Estimates, from a fitted model

# ML-estimated band gap [eV]; ML-estimated Debye temperature [K]
Pb0.98Sn0.02O is 2.24 163
TmNbO4 is 4.89 428
Mn3NiRuO6 is 1.47 429
In0.95Ga0.05BO3 is 4.60 544
Na0.95K0.05GdS2 is 3.73 291
Sr3V1.89S0.11O8.05 is 3.64 394
As0.1P0.9SeCl9 is 2.84 153
Eu3Ag2Ge1.7Si0.3Se8 is 1.99 188